Estimates, from a fitted model

Each compound, then its ML-estimated bulk modulus K [GPa]
Ba₀.₄₂As₅.₈₈Au₄Sn₆.₁₂, 68
Fe2O, 130
AlClSe, 16
SnPrO, 70
In₂CO₅, 120
Zn₃YBa₂Se₇, 44
TiGe, 130
Sr₂Yb₂O₅, 120
Bi₃S₄, 38
Eu₀.₀₂Yb₀.₉₈As, 80
YGe12, 74
V₄Mn₃K₃O₁₆, 45
CuPdO₂, 160
Cs2In4O7 (C2/c), 80
Ni₄DyP₁₂, 140
Co₀.₆₀₂Fe₀.₂₅₈Te, 55